Estimated by a model fitted to DFT

4H-SiC (P63mc), Ge on Si's site next to interstitial H | ML-predicted HSE06 (remark: shallow levels aren't counted) | transition level above valence band (+1/-1) 1.85 eV
monoclinic hafnium(IV) oxide, Hf-site Nb adjacent to Hf-site Re (Nb_Hf–Re_Hf) | ML-predicted HSE06 (remark: shallow levels aren't counted) | transition level below conduction band (+4/+3) 3.94 eV
θ-aluminum(III) oxide (C2/m, #12), Al-site Mn adjacent to O-site S (Mn_Al–S_O) | surrogate HSE06 (remark: shallow levels aren't counted) | transition level above valence band (+3/+2) 0.38 eV
monoclinic zirconium(IV) oxide, O-site S adjacent to Zr-site Si (S_O–Si_Zr) | surrogate HSE06 | binding energy (positive if they attract) (S_O(+2) + Si_Zr(0) → S_O–Si_Zr(+2)) 1.89 eV